Neural-network predictions for possibly hypothetical materials (not simulated directly):

According to ML-r2SCAN+rVV10, MgCaTe2Se4 in P1 has a bulk modulus of 31.0 GPa.
According to ML-r2SCAN, ZnIn2Ga3 in Cm has a bulk modulus of 54 GPa.
According to ML-r2SCAN+rVV10, Cs2GeO2S in C2/m has a bulk modulus of 23.5 GPa.
At the ML-PBEsol level, YPtGe2 in Cmcm shows a bulk modulus of 117 GPa.
According to ML-r2SCAN, ordered Hf0.75Zr0.25C in Pm-3m has a bulk modulus of 243 GPa.
According to ML-r2SCAN+rVV10, Tl6Si3Te9Se10S2 in P6_3/m has a bulk modulus of 21.9 GPa.
At the ML-r2SCAN level, Ta12As15P2OsRh15 in I-4 shows a bulk modulus of 187 GPa.
According to ML-r2SCAN+U, K2Mn3(BO3)3 in C2/c has a bulk modulus of 78 GPa.
According to ML-r2SCAN+U+rVV10, C2H14F2Fe2Na2O10Se2 in P-1 has a bulk modulus of 26.9 GPa.
According to ML-r2SCAN, Ba3Ga2Fe4O12 in Immm has a bulk modulus of 123 GPa.
At the ML-r2SCAN level, TiV2Fe in Immm shows a bulk modulus of 163 GPa.
At the ML-r2SCAN level, CrVSe3 in Cmmm shows a bulk modulus of 68 GPa.
At the ML-r2SCAN level, Ti3Ni6Al2 in Im-3m shows a bulk modulus of 171 GPa.
According to ML-r2SCAN, Mo2CoRh5 in Amm2 has a bulk modulus of 277 GPa.
At the ML-r2SCAN level, RaCuAgIr2S6 in Imma shows a bulk modulus of 92 GPa.
At the ML-r2SCAN level, GaSi5NiMoPd4 in I4/mmm shows a bulk modulus of 175 GPa.